| Formula | Space group | Method | Remark | Result |
|---|---|---|---|---|
| (10-14) HfLa4N5 surface | R-3m, No. 166 | ML-r2SCAN | - | surface energy 0.77 J/m² |
| tetragonal Hf3Te2(001) grown on orthorhombic CaAg(010) | - | ML-r2SCAN+rVV10 | this method failed a lab check | work of separation 0.92 J/m² |
| PbZr0.25Sn0.75O3/LaInO3 interface (substrate: KNb0.75Sb0.25O3(001)) | - | an ML model of a dielectric-dependent hybrid+SOC | this method failed a lab check | electron barrier from the first layer into the second 1.21 eV |
| crystalline V3Ta on amorphous Al2O3 with 4.5 O/nm² between them | - | ML-r2SCAN | a learned potential made the glass; this method failed a lab check | effective work function 4.00 eV |
| (001) MgSn2Y3 surface | Pmmn, No. 59 | ML-RPBE | - | adsorption energy of CO by RPBE -1.26 eV |
| NiBi2 on GaAs(001) | - | ML-r2SCAN | - | interface energy 0.57 J/m² |
| (110) La3O14Rh4V surface | C2, No. 5 | ML-r2SCAN | - | surface energy 1.26 J/m² |
| Ag(111)–MnP-structured IrSi(010) interface | - | ML-r2SCAN+rVV10 | this method failed a lab check | work of separation 2.54 J/m² |